Surrogate-model predictions

surrogate DFT-HSE06 gives the Al–Cl complex (Al_Si–Cl_i) in diamond cubic Si in Fd-3m, No. 227 a binding energy (positive if they attract) (Al_Si(-1) + Cl_i(+1) → Al_Si–Cl_i(0)) of 1 eV. ML-DFT-HSE06 predicts that P on N's site next to Te on N's site in wurtzite GaN in P63mc has a binding energy (positive if they attract) (P_N(0) + Te_N(+1) → P_N–Te_N(+1)) of 0.05 eV. ML-predicted DFT-HSE06 predicts that the As–W complex (As_In–W_In) in InGaZnO4 in P2/m, No. 10 (chemically ordered alloy) has a binding energy (positive if they attract) (As_In(+1) + W_In(+2) → As_In–W_In(+3)) of 0.13 eV. ML-DFT-HSE06 predicts that the Mg–Ta complex (Mg_Al–Ta_Al) in α-Al2O3 has a binding energy (positive if they attract) (Mg_Al(-1) + Ta_Al(-1) → Mg_Al–Ta_Al(-2)) of -0.23 eV. ML-estimated DFT-HSE06 predicts that the P–Cr complex (P_O–Cr_i) in rock-salt MgO has a binding energy (positive if they attract) (P_O(+1) + Cr_i(+3) → P_O–Cr_i(+4)) of -0.17 eV. ML-estimated DFT-HSE06 predicts that the Si–H complex (Si_O–H_i) in ferroelectric orthorhombic HfO2 has a binding energy (positive if they attract) (Si_O(0) + H_i(+1) → Si_O–H_i(+1)) of 1.11 eV. ML-DFT-HSE06 gives Mg on Si's site next to Si on C's site in 4H-SiC in P63mc a binding energy (positive if they attract) (Mg_Si(+1) + Si_C(+1) + 3 h⁺ → Mg_Si–Si_C(+5)) of 3.01 eV. estimated DFT-HSE06 gives the H–Na complex (H_i–Na_i) in CuAu-I ordered In0.5Ga0.5As (chemically ordered alloy) a binding energy (positive if they attract) (between neutral defects) of 0.02 eV. ML-estimated DFT-HSE06 gives Al on Si's site next to Fe on Si's site in α-quartz SiO2 in P3221 a binding energy (positive if they attract) (between neutral defects) of 1 eV. ML-DFT-HSE06 predicts that the Ga–Mn complex (Ga_P–Mn_i) in ZB InP has a binding energy (positive if they attract) (Fermi level at mid-gap) of 1.23 eV. ML-predicted DFT-HSE06 gives the Mo–Li complex (Mo_Zn–Li_i) in zincite (ZnO) a binding energy (positive if they attract) (between neutral defects) of -0.14 eV. ML-predicted DFT-HSE06 predicts that the F–La complex (F_N–La_Si) in sinoite (Si2N2O) has a binding energy (positive if they attract) (F_N(0) + La_Si(-1) → F_N–La_Si(-1)) of 1.59 eV. estimated DFT-HSE06 gives the B–Ba complex (B_Si–Ba_Si) in β-Si3N4 a binding energy (positive if they attract) (B_Si(0) + Ba_Si(0) → B_Si–Ba_Si(0)) of 1.87 eV. ML-predicted DFT-HSE06 predicts that Br on As's site next to a vacancy of As in zinc-blende GaAs in F-43m has a binding energy (positive if they attract) (Br_As(+2) + v_As(-1) → Br_As–v_As(+1)) of 1.02 eV. ML-DFT-HSE06 predicts that the Ta–Ta complex (Ta_Zr–Ta_Zr) in monoclinic ZrO2 in P21/c, No. 14 has a binding energy (positive if they attract) (between neutral defects) of 0.16 eV. ML-DFT-HSE06 predicts that Mo on In's site next to interstitial Cu in bixbyite In2O3 in Ia-3 has a binding energy (positive if they attract) (Mo_In(+1) + Cu_i(+1) → Mo_In–Cu_i(+2)) of -0.04 eV. ML-estimated DFT-HSE06 gives the Pt–Sn complex (Pt_Si–Sn_Ge) in zinc-blende Si0.5Ge0.5 (chemically ordered alloy) a binding energy (positive if they attract) (Fermi level at mid-gap) of 0.27 eV. ML-DFT-HSE06 predicts that the Al–Ca complex (Al_Zr–Ca_Hf) in ordered Hf0.5Zr0.5O2 in Pc, No. 7 (chemically ordered alloy) has a binding energy (positive if they attract) (Al_Zr(-1) + Ca_Hf(-2) → Al_Zr–Ca_Hf(-3)) of -0.08 eV. surrogate DFT-HSE06 gives the Mg–Sb complex (Mg_Al–Sb_La) in rhombohedral LaAlO3 a binding energy (positive if they attract) (between neutral defects) of 3.08 eV. ML-predicted DFT-HSE06 gives the Ni–Sr complex (Ni_Al–Sr_Al) in w-AlN a binding energy (positive if they attract) (Ni_Al(0) + Sr_Al(0) → Ni_Al–Sr_Al(0)) of 0.71 eV. ML-DFT-HSE06 gives interstitial C next to interstitial K in 2H-MoS2 in P63/mmc a binding energy (positive if they attract) (C_i(-1) + K_i(+1) → C_i–K_i(0)) of 0.83 eV. ML-DFT-HSE06 gives the F–W complex (F_O–W_Ge) in hexagonal GeO2 a binding energy (positive if they attract) (F_O(0) + W_Ge(0) → F_O–W_Ge(0)) of 1.51 eV.